{"formula": "barium fluoride (110) [Fm-3m]/SiC2N4(100) [Pn-3m] heterojunction", "xc": "ML-r2SCAN+rVV10 with HSE06 band edges", "valence band lineup (film measured from the substrate) [eV]": -1.86}
{"formula": "LiC(101) [Immm]/beryllium sulfide (111)B [F-43m] heterojunction", "xc": "ML-r2SCAN+rVV10 with HSE06 band edges", "valence band lineup (film measured from the substrate) [eV]": -1.58}
{"formula": "silver bromide (100) [Fm-3m]/Mg3NF3(100) [Pm-3m] heterojunction", "xc": "ML-r2SCAN+rVV10 with HSE06 band edges", "valence band lineup (film measured from the substrate) [eV]": 1.19}
{"formula": "cobalt sulfarsenide (010) [Pca21]/barium sulfide (100) [Fm-3m] heterojunction", "xc": "ML-r2SCAN+rVV10 with HSE06 band edges", "valence band lineup (film measured from the substrate) [eV]": -0.03}